Estimates, from a fitted model

ML-estimated cell parameter c [Å]
Pd2Sn2Ba (space group P4/nmm, no. 129) | 10.42
GeO7Pr4 (space group P-3m1, no. 164) | 8.61
K0.15Er0.85Ni4As2 (space group P42/mnm) | 4.307
B2Ga0.0818Zr0.034Ir0.7362 (space group P6/mmm, no. 191) | 7.63
K1.8Na0.2CaC2O6 (space group R-3m, no. 166) | 17.06
Tb1.9Sm0.1Ni0.9Si2.94 (space group P6/mmm) | 5.28
PdCeI (space group P-62m, no. 189) | 7.82
ZrPCl (space group R-3m, no. 166) | 23.55
CoTl2GeSe4 (space group I-42m, no. 121) | 6.60
Ni2TmGe2 (space group P4/nmm, no. 129) | 9.22
NbKBa3O6 (space group R-3c, no. 167) | 14.48
Rh6Zr4Ba (space group P-6m2, no. 187) | 7.05
Li3HoV2O8 (space group P-3m1) | 6.25
Mg2FeO2 (space group P63/mmc) | 8.77
SmBrS (space group P4/nmm) | 10.09
AlTlTe2 (space group I4/mcm, no. 140) | 6.74
Ba2CoTaO6 (space group I4/mmm) | 8.42
Nb2.95Ta0.05Ag2SeS6 (space group P-62m, no. 189) | 10.06
Hf3Si0.26Sn0.74C2 (space group P63/mmc) | 18.90
YAl2.49Si0.51 (space group P63/mmc, no. 194) | 7.27
Zr2Ge (space group I4/mmm, no. 139) | 6.00
SrMnSeO6 (space group P312) | 5.40
PbZnDy (space group P63/mmc, no. 194) | 8.76
NiSeS4 (space group I41/a, no. 88) | 8.23
Ir0.9Zr0.1B2 (space group P6/mmm, no. 191) | 6.15
Fe4Lu (space group P4/mbm, no. 127) | 4.634
BeSrPH (space group P4/nmm, no. 129) | 6.59
Nd0.04Pr0.96Sc0.95Sb (space group I4/mmm, no. 139) | 14.57
CeCu2Si0.1Ge1.9 (space group I4/mmm, no. 139) | 10.83
Cu0.6In0.144Ag0.096Sn0.16 (space group P63/mmc, no. 194) | 12.82
Ga6K2Si3Te14 (space group P-3m1, no. 164) | 11.83
Ba2Ti2As2SF2 (space group I4/mmm) | 18.51